Sc2V2O7 (#227) by ML-r2SCAN+U => largest atomic moment 0.83 μB
Ru2Ni5Al (#123) by ML-r²SCAN => largest atomic moment 0.81 μB
Mg30ScCrO32 (P4/mmm) by ML-r2SCAN+U => largest atomic moment 3.13 μB
PaNiAg4 (#11) by ML-r²SCAN => largest atomic moment 0.64 μB
Hg24Cd7MnSe32 (Cm) by ML-r2SCAN+rVV10 => largest atomic moment 4.2 μB
CaIrBiWO6 (P1) by ML-r2SCAN+U+rVV10 => largest atomic moment 0.55 μB
RaBaCu2O4 (P21/c) by ML-r2SCAN+U => largest atomic moment 0.58 μB
SrCoTaO5 (#14) by ML-r²SCAN => largest atomic moment 2.84 μB
NiV2Si2O10 (#2) by ML-r2SCAN+U => largest atomic moment 1.71 μB
VCo3 (#164) by ML-r²SCAN => largest atomic moment 1.52 μB
Th3Ni2Rh5 (#2) by ML-r2SCAN+rVV10 => largest atomic moment 0.290 μB
Zn15FeO16 (Cm) by ML-PBE0 => largest atomic moment 3.51 μB
MnTaAl2 (#166) by ML-r²SCAN => largest atomic moment 3.20 μB
Hf2Zr6CoNi4Pt5 (P21/c) by ML-revTPSS => largest atomic moment 0.61 μB
Mn7Ir (#187) by ML-r²SCAN => largest atomic moment 3.76 μB
Co7Ag (P-6m2) by ML-r²SCAN => largest atomic moment 2.02 μB